Surrogate-model predictions

Task: estimate the ML-predicted r²SCAN+rVV10 result for the Pm-3m ThTe(110)/R-3m KNdS2(10-11) interface (remark: this method failed a lab check: work of separation).
Answer: work of separation 0.7 J/m²

Task: estimate the ML-predicted r²SCAN+rVV10 result for the Fm-3m PbSe(111)/F-43m BeSe(111)A interface.
Answer: work of separation 0.4 J/m²

Task: estimate the ML-predicted r²SCAN+rVV10 result for the P63mc CdS(10-10)/Amm2 BaTiO3(100) interface.
Answer: work of separation 0.7 J/m²

Q: What does ML-predicted r²SCAN+rVV10 give for the R-3m B6O(01-12)/Pm-3m PbTiO3(110) interface?
A: The work of separation is 2.7 J/m².

Q: What does ML-predicted r²SCAN+rVV10 give for the Fm-3m HfN(100)/R-3m Sr3P2O8(0001) interface (remark: this method failed a lab check: work of separation)?
A: The work of separation is 1 J/m².

Task: estimate the ML-predicted r²SCAN+rVV10 result for the Pbam Ti9Se2(010)/I4/mmm La2BiO2(103) interface.
Answer: work of separation 1.5 J/m²

Q: What does ML-predicted r²SCAN+rVV10 give for the Pm-3m Sc3InN(100)/Cmcm YGe3(010) interface?
A: The work of separation is 2.8 J/m².

Task: estimate the ML-predicted r²SCAN+rVV10 result for the I4/mmm Na2HgO2(110)/Fddd Sc2Te3(001) interface.
Answer: work of separation 0.8 J/m²

Task: estimate the ML-predicted r²SCAN+rVV10 result for F-43m AlAs(100) on P4/nmm AgLaOS(102).
Answer: work of separation 1.5 J/m²

Q: What does ML-predicted r²SCAN+rVV10 give for the P63/mmc InGaO3(0001)/Fm-3m K2SiF6(111) interface?
A: The work of separation is 0.2 J/m².

Task: estimate the ML-predicted r²SCAN+rVV10 result for Ama2 Sr2GeSe4(010) on I-42d CuGaTe2(110).
Answer: work of separation 0.6 J/m²

Task: estimate the ML-predicted r²SCAN+rVV10 result for P4/mbm Ta3B2(100) on R-3m CuInO2(01-12) (remark: this method failed a lab check: work of separation).
Answer: work of separation 3.2 J/m²